Formula, Symmetry, Case, Theory, Remark, E_form at the VBM (q = -1) [eV]
CdGeNa2S4, "I-42m, no. 121", "Na(Cd), in the growth that favours it most", ML-r²SCAN+rVV10 with HSE06 band edges, further charges may be stable, 1.75
Ag2CdGeSeTe3, "Cm, no. 8", "F(Se), in the growth that favours it most", ML-r²SCAN+rVV10 with HSE06 band edges, further charges may be stable, 1.87
Se2Zr, "P-3m1, no. 164", "Ho(Zr), in the growth that favours it most", ML-r²SCAN+rVV10 with HSE06 band edges, further charges may be stable, 1.02
CaMg4SSe4, "Imm2, no. 44", "Co(Mg), in the growth that favours it most", ML-r²SCAN with HSE06 band edges, further charges may be stable, 3.18
MgAl2S4, Pnma, "C on S's site, in the growth that favours it most", ML-r²SCAN with HSE06 band edges, further charges may be stable, 5.17
ZnGa2Te4, I-4, "Si on Ga's site, in the growth that favours it most", ML-r²SCAN+rVV10 with HSE06 band edges, further charges may be stable, 2.80
AgBaIO7Sr2, "P21, no. 4", "Cd(Ag), in the growth that favours it most", ML-r²SCAN with HSE06 band edges, further charges may be stable, 3.64
Ag2BInS4, "I-4, no. 82", "Co(In), in the growth that favours it most", ML-r²SCAN with HSE06 band edges, further charges may be stable, 1.37
Cd2HgMgSe4, "I-42m, no. 121", "Li(Cd), in the growth that favours it most", ML-r²SCAN+rVV10 with HSE06 band edges, further charges may be stable, 1.23
Ca3Al3TaSi2O14, P321, "Ta vacancy, in the growth that favours it most", ML-r²SCAN with HSE06 band edges, further charges may be stable, 9.29
CaCrO6Te, "P312, no. 149", "V(O), in the growth that favours it most", ML-r²SCAN with HSE06 band edges, further charges may be stable, 4.34
CaHf8NiO18, "P-1, no. 2", "O(i), in the growth that favours it most", ML-r²SCAN with HSE06 band edges, further charges may be stable, 4.46
KO8Re2Tl, "P1, no. 1", "Hg(O), in the growth that favours it most", ML-r²SCAN with HSE06 band edges, further charges may be stable, 6.22
Bi4Na4S9, "Pnma, no. 62", "C(S), in the growth that favours it most", ML-r²SCAN with HSE06 band edges, further charges may be stable, 5.57
Mg2PdO4, Cmmm, "interstitial O, in the growth that favours it most", ML-r²SCAN with HSE06 band edges, further charges may be stable, 5.83
Bi2Si3O9, P63/m, "Al on Si's site, in the growth that favours it most", ML-r²SCAN with HSE06 band edges, further charges may be stable, 2.70
MoS2Se2W, "P-6m2, no. 187", "H(Se), in the growth that favours it most", ML-r²SCAN+rVV10 with HSE06 band edges, further charges may be stable, 2.49
In2P4Sr3, "Pnnm, no. 58", "In(Sr), in the growth that favours it most", ML-r²SCAN+rVV10 with HSE06 band edges, further charges may be stable, 2.56
InLiS2, "Pnma, no. 62", "H(i), in the growth that favours it most", ML-r²SCAN+rVV10 with HSE06 band edges, further charges may be stable, 4.36
InS3Tl, "Cmc21, no. 36", "Mg(In), in the growth that favours it most", ML-r²SCAN+rVV10 with HSE06 band edges, further charges may be stable, 1.50
LiScSe3Sn, "P21/m, no. 11", "Sc(Sn), in the growth that favours it most", ML-r²SCAN+rVV10 with HSE06 band edges, further charges may be stable, 3.06
NbS3, P21/c, "Br on S's site, in the growth that favours it most", ML-r²SCAN+rVV10 with HSE06 band edges, further charges may be stable, 2.27
Li6In(GaO3)3, P21/c, "interstitial Ga, in the growth that favours it most", ML-r²SCAN with HSE06 band edges, further charges may be stable, 9.82
InGaS3, Cmc21, "Nd on In's site, in the growth that favours it most", ML-r²SCAN+rVV10 with HSE06 band edges, further charges may be stable, 3.94